Estimates from a network trained on simulations for known or invented materials (not first-principles results)

formula	symmetry	system	method	remark	result
MoPt2Si3 contact to 6H-SiC(000-1)	-	-	ML-r2SCAN	-	interface energy per unit area 1.35 J/m^2
(110)-oriented orthorhombic Ga3IrSr surface	Cmcm, no. 63	-	ML-r2SCAN	-	electron work function 3.70 eV
tetragonal As4Ca4Cu5Sb2	I4mm, no. 107	-	ML-r2SCAN	-	plasma frequency 3.39 eV
triclinic Mn8TaZr3	P1, no. 1	-	ML-r2SCAN	-	predicted band gap 0.00 eV
tetragonal MgPt2Zn5	I4mm, no. 107	-	ML-r2SCAN	-	shear modulus 42.5 GPa
amorphous Zn67Si21Hf12 oxide	-	-	ML-r²SCAN+rVV10	a learned potential made the glass	material density 5.42 g/cm³
GaAs0.125Sb0.875/In0.3125Al0.6875As0.5625Sb0.4375 heterostructure on a (001) In0.625Al0.375As substrate	-	-	ML-HSE06 + SOC	this method failed a lab check	band offset VBM(first layer) − VBM(second layer) 0.60 eV
orthorhombic Mg9Sc2Si11Sr3	Pbcm, no. 57	-	ML-r2SCAN	-	ΔE_f -0.37 eV/atom
Mo	Im-3m	dilute Sc solute	ML-r2SCAN	-	ΔH_sol (elemental solute reference) -0.13 eV
trigonal At3Br2Ca5H5	P3, no. 143	-	ML-r²SCAN+rVV10	-	ΔE_f -1.33 eV/atom
orthorhombic Al2GaN3	Cmc2_1, no. 36	C dopant on a N site	an ML model of the study of a defect (r²SCAN+rVV10, against HSE06's band edges)	further charges may be stable	energy of formation of the defect with the Fermi energy at the gap centre, in the growth limit that favours it 2.52 eV
amorphous Ge57Sb12Se31 (at.%)	-	-	ML-r²SCAN with HSE06's shift	a learned potential made the glass; this method failed a lab check	predicted Tauc optical gap 0.45 eV
amorphous In2O3–GeO2–SnO2 (41.8 mol% In2O3, 41.1 mol% GeO2, 17 mol% SnO2)	-	-	ML-r²SCAN+rVV10	a learned potential made the glass	E 101 GPa
monoclinic CsLiO7P2Zn	P2_1/c, no. 14	-	ML-r2SCAN	-	electron band mass 0.54 m0
C5H4N2O5Pb	P21/c	-	ML-r²SCAN+rVV10	-	hole effective mass m_h* 4.2 m0
triclinic Ga2Mg2S3Se2	P1, no. 1	-	ML-HSE06	-	predicted band gap 3.08 eV
monoclinic CoMoO6SmSr	P2_1, no. 4	-	ML-HSE06	-	optical dielectric constant 5.11
rhombohedral MnS3Ti	R-3, no. 148	-	ML-r²SCAN and r²SCAN+rVV10	-	optical dielectric constant 14.2
(01-12)-oriented rhombohedral F6MgTc surface	R-3, no. 148	from the bulk band edges	ML-r2SCAN	-	valence band maximum below the vacuum level 8.65 eV
monoclinic BaCaF7Fe	P2_1/c, no. 14	-	ML-HSE06	-	optical dielectric constant 2.34
orthorhombic B4Bi2Ca2Ga4O17	Cmcm, no. 63	-	ML-r2SCAN	-	total (electronic + ionic) dielectric constant 13.8
amorphous Al0.51Ca0.26Zr0.15Si0.08O0.59N0.59	-	-	ML-r²SCAN+rVV10	a learned potential made the glass	E 136 GPa
P21/c Pt5Se4(001) on Fd-3m C(100), fit 2	-	-	ML-r²SCAN+rVV10 with HSE06 band edges	this method failed a lab check	Schottky barrier height for electrons 4.25 eV
CaZn(OH)4·H2O	P-1	-	ML-r2SCAN	-	shear modulus 15.1 GPa